Formula	Symmetry	Theory	Remark	Result
CuHClO3·H2O	Pca21	ML-r2SCAN+U+rVV10	-	G 19 GPa
amorphous Si54P42Li4 oxide	-	ML-r²SCAN	a learned potential made the glass	zero-frequency dielectric constant 4.4